Machine-learning estimates, not calculations

crystal, system, method, diffusion barrier [eV]
ZrO2, "interstitial Co atoms carrying total charge +2, monoclinic", ML-r2SCAN, 3.08